Estimates, from a fitted model

Columns: ML-estimated average volume per atom [Å^3]; ML-estimated total thermal conductivity [W/(m K)]; ML-estimated melting point [K]; ML-estimated polycrystalline shear modulus [gigapascals]
GdSiPd3 = 16.77 11 1584 48.2
Ba$_3$CaO$_6$Rh = 16.00 1.7 1800 45.0
Yb2InAgGe2 = 21.9 8 1227 31.6
BaCaGe = 33.3 1.1 1458 18.7
MnCr$_2$Se$_{0.8}$S$_{3.2}$ = 18.89 3.2 1651 33.0
Ga2CoSe = 17.13 5.0 1005 42.4
F$_{12}$RbTa$_2$ = 15.90 1.2 482 9.3
Ag$_2$Br$_6$C$_6$Mg$_2$O$_3$S$_6$ = 24.1 1.0 539 6.2
RbAlTe$_{1.98}$Pd$_{0.02}$ = 35.6 0.9 1059 9.3
K$_4$MgSb$_2$ = 42.6 1.1 947 6.5
In8H16Au2N8Cu = 13.10 2.2 647 17.3
S$_3$Se$_7$Sm$_4$Sn$_2$ = 23.7 0.9 1483 31.2
Cs$_2$Ge$_2$O$_3$ = 23.7 1.5 999 17.0
Er$_2$Ga = 24.9 6.1 1486 34.4
ZnSnH$_{24}$C$_6$Li$_{12}$N$_6$ = 9.20 1.8 549 15.4
tungsten pentafluoride = 14.51 2.2 501 13.5
Cu3Ta(SeO3)2O2Br = 14.93 1.6 1115 27.6
CaMgP$_2$S$_9$Sn = 23.3 1.1 1021 15.8
Co6Si13S2O12 = 13.59 5.9 1431 64
K$_3$RhC$_{5.7}$Mg$_{0.3}$N$_6$ = 18.74 2.0 637 10.2
Ba$_3$ClSn$_3$ = 36.8 1.5 1213 16.4
Fe$_4$Ho$_3$O$_{11}$Y$_2$ = 12.44 2.3 1952 62
CsEuO2 = 19.74 2.6 1812 32.6
orthorhombic rubidium tin bromide (Pna2$_1$) = 36.3 0.40 616 7.1